Estimates, from a fitted model

# ML-estimated longitudinal sound velocity [km/s]; ML-estimated bulk modulus K [gigapascals]; ML-estimated atomic volume Ω [Å³]; ML-estimated shear modulus [GPa]
Sn2Ga4BaSO14 = 5.6 103 13.0 45
Ir7Zr4Ge6 = 5.2 207 15.8 110
Bi0.8PdSe0.2 = 3.34 96 21 23
Nb2MgS6 = 4.68 49.7 20 26
Ag2Ga2CdYb2Se8 = 3.40 51 25 18
Ag2Se0.8S0.2 = 3.09 64 20 13
Zn4KAs3 = 3.59 37.8 22 19
GaAgSr = 3.50 47.1 25 20
Cu9Co3La2P7 = 5.5 120 14.3 62
Mn0.7Fe1.3Si = 6.7 168 11.6 90
CuLu = 3.73 84 19.5 39
F2 = 2.49 4.01 15.2 3.5
K8Zn13.7Cu4.3Sb28 = 3.39 36.8 29 18
Cd3Si (Pm-3n, #223) = 3.43 64 21 18
Ni2H2SiO5 = 6.6 92 9.4 52
Yb5Ga2Bi6 = 2.74 52 30 21